Rb2YUSe4 (P2/m), (001) surface
functional: ML-DFT-r2SCAN
r2SCAN-calculated nitrogen adsorption energy ΔE_N: 0.69 eV

(110)-oriented CoBi₃S₆ surface (Cmc2₁, orthorhombic)
functional: ML-DFT-r2SCAN
r²SCAN adsorption energy of CO: -0.36 eV

SrZn3Al2 (Cmmm), (131) surface
functional: ML-RPBE
sulfur adsorption energy calculated with the RPBE functional: -1.73 eV

(001)-oriented Al₇Se₁₀ surface (C2, monoclinic)
functional: an ML model of the study of adsorption in HSE06 (starting from r2SCAN+rVV10's structures)
adsorption energy E_ads of CO calculated with the HSE06 hybrid functional: -0.47 eV